Values estimated by a neural network for known or invented materials (not simulated directly):

ML-r²SCAN+rVV10 with HSE06 band edges run on hexagonal Hf2S(0001) on top of hexagonal AcCl3(10-10) (remark: this method failed a lab check) finished: electron barrier = 1.43 eV
ML-r²SCAN+rVV10 with HSE06 band edges run on P213 PtAl(100) on R-3c InF3(0001) (remark: this method failed a lab check) finished: electron barrier = 0.62 eV